Properties predicted by machine learning for materials that may not exist (not first-principles results):

Calculations on orthorhombic MgHf3Zn2Al18(100) in Pmm2, no. 25 with ML-r²SCAN yield an electron work function of 4.19 eV.
With ML-r2SCAN with HSE06 band edges, we obtain for tungsten-site thulium in monoclinic cesium tungstate in C2/m, no. 12 (remark: further charges may be stable; 4f levels left out) a (0/-1) thermodynamic transition level above the valence band edge of 3.03 eV.
Calculations on Hf2Ru5B4 in P4mm with ML-r²SCAN yield an intraband plasma frequency of 3.04 eV.
Calculations on the β-Ga2O3 (-201)–V3Ge interface with ML-r2SCAN with HSE06 band edges (remark: this method failed a lab check) yield a ΦBn of -0.13 eV.
Calculations on monoclinic scandium molybdate in C2/c, no. 15 with ML-r²SCAN yield an electronic part of the relative permittivity (εel) of 4.18.
With ML-HSE06, we obtain for triclinic K12Rb8Cu5Ge10O35 in P-1, no. 2 an estimated VBM–CBM gap of 3.66 eV.
Calculations on O vacancy in Gd12Te21MoO2 in P-1 with ML-DD-RSH-CAM (remark: further charges may be stable) yield a (0/-1) thermodynamic transition level above the valence band edge of 0.76 eV.
With ML-HSE06, we obtain for orthorhombic RbUInTe4 in Cmcm, no. 63 an estimated VBM–CBM gap of 0.95 eV.